To the reader: each result here is what a machine-learned model estimates the named functional would give, not a calculation or measurement. Some random noise has been added.

As for SiGe containing vanadium occupying one Si site and Ga occupying one Si site as nearest neighbours, the complex binding energy (sum of the two neutral formation energies minus that of the neutral pair) with ML-HSE06 comes out at about 1.50 eV.
The ML-HSE06 functional places the neutral-pair binding energy (positive when the pair is more stable than its separate neutral parts) for interstitial Cl next to the As-on-Ge substitution in germanium at 0.8 eV.
ML-HSE06 predicts the binding energy (separated minus paired, all defects neutral) for one Ti atom in an interstitial position with the Hf-on-Ge substitution as its nearest neighbour in germanium to be 1.35 eV.
The entry for one N atom in an interstitial position trapped by a vacant site bordered by three Ga in substitutional positions in germanium records the ML-HSE06 sequential binding energy (energy with which the preformed neutral cluster holds one further neutral interstitial) as about 4.76 eV.
For the pair binding strength (energy by which the neutral pair lies below its separate neutral constituents) for Ba substituting for Si next to Co substituting for Ge in SiGe, ordered as zinc blende (the real alloy is random), the ML-HSE06 value is 1.54 eV.
